Estimates, from a fitted model

Columns: ML-estimated formation energy [eV/at.]; ML-estimated volume per atom V₀ [Å³]; ML-estimated thermal conductivity [W/(cm K)]; ML-estimated compression modulus [GPa]
V0.8Ta0.2S1.043 is -1.11 14.6 0.0424 123
CrBi4O7 (Pmn21) is -1.43 15.1 0.0139 63
LiPrBr3Cl is -2.24 27 0.0071 28.7
MnPt4 is -0.28 14.9 0.401 233
HfCO4 is -2.72 10.2 0.087 192
Ti10Ga3Pt is -0.44 16.4 0.062 131
LiClO3 is -0.78 12.7 0.0171 27.4
CeNI is -1.82 25 0.0374 35.6